Surrogate-model predictions

We ran ML-predicted r2SCAN+rVV10 on P6222 NbGe2(10-10) on I4/mcm Co2B(101) and found that its work of separation is 3.7 J/m².